- (02$\bar{2}$1)-oriented rhombohedral MgMnF$_6$ surface in R$\bar{3}$, from the bulk band edges: ML-r2SCAN+U VBM depth below vacuum 10.8 eV
- (100)-oriented tetragonal CaPdF$_4$ surface in I$\bar{4}$m2, from the bulk band edges: ML-r2SCAN VBM depth below vacuum 7.1 eV
- MnH4K5Hg4Ge5S17 in I-4m2, #119, (100) slab, from the bulk band edges: ML-HSE06 VBM depth below vacuum 5.9 eV
- (010)-oriented monoclinic Ge$_3$Se$_2$S surface in Cc, from the bulk band edges: ML-r2SCAN+rVV10 VBM depth below vacuum 5.0 eV
- (11$\bar{2}$)-oriented monoclinic KPb$_2$IO$_6$ surface in P2$_1$/c, from the bulk band edges: ML-HSE06 VBM depth below vacuum 6.4 eV
- (100)-oriented monoclinic ScHf(CN$_2$)$_2$N surface in C2, from the bulk band edges: ML-HSE06 VBM depth below vacuum 6.8 eV
- (101)-oriented orthorhombic AuVO$_4$ surface in Cmcm, from the bulk band edges: ML-r2SCAN+U VBM depth below vacuum 7.7 eV
- (10$\bar{1}$0)-oriented hexagonal AcSeF surface in P6$_3$/mmc, from the bulk band edges: ML-r2SCAN VBM depth below vacuum 5.4 eV
- TiZnCu2Te2Se2 in Fmm2, #42, (100) slab, from the bulk band edges: ML-HSE06 VBM depth below vacuum 5.4 eV
- (10$\bar{1}$0)-oriented trigonal Ga$_2$ScN$_3$ surface in P$\bar{3}$m1, from the bulk band edges: ML-r2SCAN VBM depth below vacuum 5.2 eV
- (100)-oriented cubic Ga$_4$SbAs$_3$ surface in P$\bar{4}$3m, from the bulk band edges: ML-r2SCAN+rVV10 VBM depth below vacuum 4.8 eV
- (010)-oriented orthorhombic KLi$_2$VS$_4$ surface in Ama2, from the bulk band edges: ML-r2SCAN+rVV10 VBM depth below vacuum 5.5 eV
- (10$\bar{1}$1)-oriented rhombohedral Fr$_2$Pb(SeO$_4$)$_2$ surface in R$\bar{3}$m, from the bulk band edges: ML-HSE06 VBM depth below vacuum 6.4 eV
- (011)-oriented orthorhombic SrGa$_2$Te$_2$Se$_2$ surface in Cccm, from the bulk band edges: ML-r2SCAN+rVV10 VBM depth below vacuum 5.8 eV
- (102)-oriented tetragonal NaInSn$_2$Sb$_4$ surface in I$\bar{4}$, from the bulk band edges: ML-HSE06 VBM depth below vacuum 4.5 eV
- (10$\bar{1}$1)-oriented trigonal BaCa$_2$P$_2$ surface in P$\bar{3}$m1, from the bulk band edges: ML-r2SCAN+rVV10 VBM depth below vacuum 3.5 eV